The numbers that follow are not calculations or measurements: all are machine-learned estimates of what the specified method would give. Some random noise has been added.

In the case of a defect pair of the niobium interstitial and a silicon-on-arsenic substitution in AlAs, the pairing energy (energy cost of separating the pair) for neutral defects from ML-DFT-HSE06 is 2.6 eV.
The ML-DFT-r2SCAN result for the dopant segregation energy (positive if the dopant prefers the semiconductor interior to every interface site) of the Zn_i defect at the interface of V3Ge on SiGe(110) (remark: an idealized interface) is -2.19 eV.
Result for the CuAu(101)/CuAl2-structured Ta2Si(112) stack with fluorine at a dose of 1.2e15 cm^-2 between the layers (remark: this method has passed no lab check, and failed one on pairs that react), ML-r2SCAN+rVV10 level, film-substrate work of separation (including relaxation, with the impurity remaining on the surface where it is more stable): 0.3 J/m2.
Next is Rh(001) bonded to delafossite-structured PdCoO2(01-12) with 8.1e14 silicon atoms per square centimetre in between (remark: this method has passed no lab check, and failed one on pairs that react), where ML-r2SCAN+rVV10 puts the relaxed work of separation at about 3.15 J/m2.
We report the ML-DFT-HSE06 complex binding energy (> 0 is attractive) for neutral pair from neutral constituents for a defect pair of a substitutional Ti dopant and a substitutional Al dopant in elemental silicon (Si) as -0.3 eV.
The ML-DFT-r2SCAN minimum segregation energy (interface minus semiconductor interior, at the most favourable site) for selenium occupying one Ge site at the junction of Er3Si5 (AlB2 type with ordered vacancies) and Ge(100) (remark: an idealized interface) is -3.0 eV.
In this work, the binding energy Eb (neutral pair from neutral constituents, positive = bound) for a defect pair of a C atom occupying an O lattice site and a P atom occupying a Ti lattice site in antiferrodistortive SrTiO3 at the ML-DFT-HSE06 level is 3.6 eV.
For C on O's site next to F on O's site in rutile GeO2 (P42/mnm), the ML-DFT-HSE06 pair binding energy (isolated defects minus complex) for neutral defects is 1.2 eV.
The binding energy (positive if they attract) (between neutral defects) that ML-DFT-HSE06 assigns to W on Si's site next to interstitial B in diamond cubic Si (Fd-3m) is 4.3 eV.
As for substitutional phosphorus in the interfacial region of SrSi/SiGe(110) (remark: an idealized interface), the minimum segregation energy (interface minus semiconductor interior, at the most favourable site) with ML-DFT-r2SCAN comes out at about -1.3 eV.
The predicted binding energy (positive if they attract) (between neutral defects) for a C dopant on a P site adjacent to a Ge dopant on an In site in ZB InP, using ML-DFT-HSE06, is 1.4 eV.
For Ag(111) deposited over 6.5 chlorine atoms per square nanometre on Sr-terminated orthorhombic perovskite-structured SrHfO3(010) (remark: this method failed a lab check: a work of adhesion's change between two substrates), we find the ML-r2SCAN+rVV10 work of separation (relaxed separated slabs minus the joined interface, per unit area, with the impurity on its preferred side) to be 0.8 J/m2.
With exchange and correlation described by ML-DFT-HSE06, the pair binding energy (neutral pair from neutral constituents, energy cost of separating the pair) for a Pt_In-Ga_In pair in cubic In₂O₃ is -0.4 eV.
For a system consisting of the Sn(100)/Al2O3(0001) (corundum type) junction incorporating an amount of hydrogen equivalent to 1.08 ML (remark: not checked against measurements), the ML-DFT-r2SCAN relaxed work of separation (cost per unit area of detaching the film, with the impurity on the more favourable face) is 0.17 J/m2.
